Machine-learning estimates, not calculations

Compound & Method & Remark & Work of separation [J/m²] \\
\hline
P6/mmm CoSn(10-10)/Im-3m W(110) stack & estimated r2SCAN+rVV10 & - & 4.09 \\
Fm-3m PbF2(110)/Fd-3m Gd2Sn2O7(110) stack & estimated r2SCAN+rVV10 & - & 0.84 \\
Pnma TiSi(001)/Pm-3m Ni3Si(110) stack & estimated r2SCAN+rVV10 & - & 4.01 \\
I4/mmm WSi2(110) on I4/mmm Ca4As2O(101) & estimated r2SCAN+rVV10 & this method failed a lab check: work of separation & 1.61 \\
R3m MoS2(0001) on Fm-3m K2SiF6(111) & estimated r2SCAN+rVV10 & - & 0.24 \\
Fm-3m HoTe(100)/Cmcm VB(010) stack & estimated r2SCAN+rVV10 & - & 2.57 \\
Pnma TiB(001) on P6/mmm YGa2(10-11) & estimated r2SCAN+rVV10 & - & 2.86 \\
Fd-3m NdPt2(110)/Pm-3m LaZn(110) stack & estimated r2SCAN+rVV10 & - & 2.92 \\